1. WO3 [P-1], N on O's site: ML-HSE06 (remark: further charges may be stable) (+/0) thermodynamic transition level above the valence band edge 1.14 eV
2. Na₃O₂PS₂ [Pbca]: ML-r²SCAN electron effective mass m* 0.48 m₀
3. BeCa₂Ge₂O₇ [P4̄2₁m]: ML-HSE06 predicted band gap Eg 5.68 eV
4. solid solution of zirconium in ruthenium at a temperature of 600 K: ML-r²SCAN ΔG_seg (bulk → GB) -0.64 eV
5. amorphous Si₇Ga₇Se₈₆: ML-r2SCAN+D3 (remark: a learned potential made the glass) E_form -0.12 eV/atom
6. amorphous 57.8ZnO-35.3SiO₂-7Al₂O₃ (mol%): ML-r2SCAN+rVV10 (remark: a learned potential made the glass) Young's modulus (Y) 85 GPa
7. Ba₃GeO₉Sb₂ [P6₃/mmc]: ML-r2SCANh predicted band gap Eg 2.25 eV
8. amorphous Si₀.₄₄Al₀.₃₉Ca₀.₁₇O₀.₆₅₄N₀.₆₅₄: ML-r2SCAN+rVV10 (remark: a learned potential made the glass) E_form -2.17 eV/atom
9. amorphous Ba37Ga36As27 oxide: ML-r2SCAN+rVV10 (remark: a learned potential made the glass) Young's modulus (Y) 49.3 GPa
10. Tm2InTe [P4/mmm]: ML-r2SCAN+rVV10 plasma frequency 3.84 eV
11. AlTa on amorphous ZrO2 with 4.5 O/nm² between them: ML-r²SCAN (remark: a learned potential made the glass; this method failed a lab check) effective work function (EWF) 3.77 eV
12. AgTc₂Ti [Fm3̄m]: ML-r²SCAN electron-phonon resistivity at 300 K 21.0 μΩ·cm
13. InMg₃Zn₂ [Cmmm], (130) facet: ML-r²SCAN work function Φ 3.84 eV
14. amorphous Hf52Ni25Na23 oxide: ML-r2SCAN with HSE06's shift (remark: a learned potential made the glass; this method failed a lab check) predicted E_Tauc 4.78 eV
15. amorphous 57HfO₂-28PbO-15ZrO₂ (mol%): ML-r2SCAN+rVV10 (remark: a learned potential made the glass) Young's modulus (Y) 91 GPa
16. GeKLiO₃ [Pna2₁], (110) facet, from the bulk band edges: ML-HSE06 ionization potential (IP) 5.92 eV